Learned estimates of DFT results for known or invented materials (not simulated directly):

With ML-r²SCAN+rVV10, we obtain for Cs2PuBi8Te3Se21 (C2/m) an E_form of -0.53 eV atom⁻¹. With ML-r²SCAN0, we obtain for CuAsO4 (C2/m) (remark: without LO-TO splitting) a highest Γ-point phonon frequency of 780 cm-1. Calculations on intermetallic TaSnBi (P4/nmm) with ML-r²SCAN+rVV10 yield a Drude plasma frequency of 2.82 eV. Calculations on melt-quenched amorphous Ta–W–O (15.6 at.% Ta, 11.3 at.% W and 73 at.% O) with ML-r2SCAN (remark: a learned potential made the glass) yield a zero-frequency dielectric constant of 15.5.